Estimated by a model fitted to DFT

Calculations on a vacancy–indium defect pair (VSi–InSi) in zinc blende Si₀.₅Ge₀.₅ (alloy with ordered site occupancy) with estimated DFT-HSE06 (remark: shallow levels aren't counted) yield a transition level above valence band (-1/-2) of 0.66 eV. Calculations on N on O's site next to P on O's site in MgO in Fm-3m with surrogate DFT-HSE06 (remark: shallow levels aren't counted) yield a transition level above valence band (+1/0) of 2.42 eV. With surrogate DFT-r2SCAN, we obtain for V_{P}-mediated C_{P} diffusion in indium phosphide (+2 charge state) a migration barrier of 2.23 eV. With ML-predicted DFT-HSE06, we obtain for a fluorine–copper defect pair (Fᵢ–Cu_{Hf}) in o-hafnium oxide in Pca2₁, no. 29 (remark: shallow levels aren't counted) a transition level above valence band (-2/-3) of 2.52 eV. With ML-predicted DFT-HSE06, we obtain for a rhenium–aluminum defect pair (ReB–AlB) in cubic boron nitride (remark: shallow levels aren't counted) a transition level above valence band (0/-1) of 4.9 eV. With ML-estimated DFT-r2SCAN, we obtain for interstitial phosphorus (Pᵢ) diffusion in germanium (+1 charge state) a migration barrier of 0.44 eV. Calculations on F on Te's site next to Mg on Cd's site in zinc-blende CdTe in F-43m with ML-estimated DFT-HSE06 yield a binding energy (positive if they attract) (F_Te(-1) + Mg_Cd(0) → F_Te–Mg_Cd(-1)) of 0.36 eV. With surrogate DFT-r2SCAN, we obtain for H migration by the vacancy mechanism in NiSi2 in Fm-3m (fluorite-type, on Ni's site, paired with a vacancy of Ni) a migration barrier of 2.02 eV. With ML-estimated DFT-r2SCAN, we obtain for Cl migration by the vacancy mechanism in CaF2 in Fm-3m (fluorite-type, on F's site, paired with a vacancy of F, charge +1) a migration barrier of 1.9 eV. With ML-DFT-HSE06, we obtain for a selenium–gallium defect pair (SeO–GaSi) in quartz (silica) in P3₂21, no. 154 a binding energy (positive if they attract) (Ga_Si(-1) + Se_O(0) → Ga_Si–Se_O(-1)) of 0.52 eV. With ML-DFT-HSE06, we obtain for a pair made of vanadium at an interstitial site and an iodine-on-oxygen substitution in monoclinic zirconia in P2₁/c, no. 14 (remark: shallow levels aren't counted) a transition level below conduction band (+3/+2) of 2.3 eV. Calculations on interstitial arsenic (Asᵢ) diffusion in scandium oxide in Ia-3, no. 206 (bixbyite, +5 charge state) with ML-predicted DFT-r2SCAN yield a migration barrier of 2.11 eV. Calculations on an iodine–carbon defect pair (IAs–CAs) in gallium arsenide with ML-DFT-HSE06 yield a binding energy (positive if they attract) (C_As(-1) + I_As(+2) → C_As–I_As(+1)) of 0.6 eV. With ML-estimated DFT-HSE06, we obtain for interstitial iodine (Iᵢ) diffusion in ordered In₀.₅Ga₀.₅As in P-4m2, no. 115 (ordered zinc-blende, +1 charge state) a migration barrier of 0.99 eV. With surrogate DFT-HSE06, we obtain for a beryllium–calcium defect pair (Beᵢ–Ca_{Ga}) in β-gallium oxide a binding energy (positive if they attract) (Ca_Ga(-1) + Be_i(+2) → Ca_Ga–Be_i(+1)) of 1.13 eV. With estimated DFT-HSE06, we obtain for a lithium–beryllium defect pair (Liᵢ–Beᵢ) in gallium antimonide a binding energy (positive if they attract) (Be_i(0) + Li_i(+1) → Be_i–Li_i(+1)) of 0.33 eV. With surrogate DFT-HSE06, we obtain for a tellurium–tin defect pair (TeO–SnY) in C-type yttrium oxide (remark: shallow levels aren't counted) a transition level below conduction band (+1/-1) of 1.69 eV. Calculations on a tin–tin defect pair (SnAl–SnAl) in α-alumina with ML-predicted DFT-HSE06 yield a binding energy (positive if they attract) (Sn_Al(+1) + Sn_Al(+1) → Sn_Al–Sn_Al(+2)) of -0.47 eV. Calculations on a germanium–copper defect pair (GeSi–CuSi) in hafnon (hafnium silicate) with ML-estimated DFT-HSE06 (remark: shallow levels aren't counted) yield a transition level above valence band (-1/-2) of 2.29 eV. With ML-predicted DFT-HSE06, we obtain for As on Si's site next to Sr on Si's site in diamond cubic Si in Fd-3m (remark: shallow levels aren't counted) a transition level above valence band (+1/0) of 0.51 eV. Calculations on Be on Si's site next to Sr on Si's site in beta-Si3N4 in P63/m with ML-estimated DFT-HSE06 yield a binding energy (positive if they attract) (Be_Si(0) + Sr_Si(+1) → Be_Si–Sr_Si(+1)) of 2.41 eV. Calculations on Lu on Hf's site next to Mg on Zr's site in HfZrO4 in Pc (an ordered alloy) with ML-estimated DFT-HSE06 yield a binding energy (positive if they attract) (between neutral defects) of 1.07 eV. With ML-estimated DFT-HSE06, we obtain for a tantalum–aluminum defect pair (TaSr–AlSr) in antiferrodistortive strontium titanate a binding energy (positive if they attract) (Al_Sr(+1) + Ta_Sr(+2) → Al_Sr–Ta_Sr(+3)) of 0.05 eV. With surrogate DFT-HSE06, we obtain for a potassium–phosphorus defect pair (Kᵢ–P_{C}) in cubic diamond (carbon) (remark: shallow levels aren't counted) a transition level above valence band (+1/0) of 4.3 eV. With ML-DFT-HSE06, we obtain for C on O's site next to interstitial C in rutile GeO2 in P42/mnm (remark: shallow levels aren't counted) a transition level above valence band (+2/0) of 2.31 eV. Calculations on a tellurium–chlorine defect pair (TeSi–ClC) in 3C-silicon carbide with surrogate DFT-HSE06 yield a binding energy (positive if they attract) (between neutral defects) of 0.78 eV. Calculations on a sulfur–aluminum defect pair (SO–AlIn) in bixbyite indium oxide in Ia-3, no. 206 with ML-DFT-HSE06 (remark: shallow levels aren't counted) yield a transition level above valence band (+2/0) of 1.75 eV. With ML-estimated DFT-HSE06, we obtain for Re on Al's site next to interstitial K in wurtzite AlN in P63mc a binding energy (positive if they attract) (Re_Al(0) + K_i(+1) → Re_Al–K_i(+1)) of 0.39 eV. Calculations on interstitial bromine (Brᵢ) diffusion in lithium tantalate in R3c, no. 161 (rhombohedral, +1 charge state) with surrogate DFT-r2SCAN yield a migration barrier of 1 eV. Calculations on a manganese–iron defect pair (Mnᵢ–Feᵢ) in zinc oxide with ML-DFT-HSE06 yield a binding energy (positive if they attract) (between neutral defects) of 0.63 eV. With surrogate DFT-HSE06, we obtain for a potassium–arsenic defect pair (Kᵢ–As_{N}) in disilicon dinitride oxide in Cmc2₁, no. 36 a binding energy (positive if they attract) (Fermi level at the conduction band's bottom) of 0.67 eV. With ML-DFT-HSE06, we obtain for V_{B}-mediated Y_{B} diffusion in boron arsenide in F-43m, no. 216 (zinc-blende, +3 charge state) a migration barrier of 3.86 eV.